ML estimates for possibly hypothetical materials (not first-principles results)

When Cr3CdSe in P-4m2, No. 115 is calculated with ML-r²SCAN, the lateral contraction ratio ν is 0.290.